crystal; functional; remark; energy of formation from the elements [eV/atom]
amorphous Co-Ta-B (39 at.% Ta and 12 at.% B, balance Co); ML-r²SCAN; a learned potential made the glass; -0.04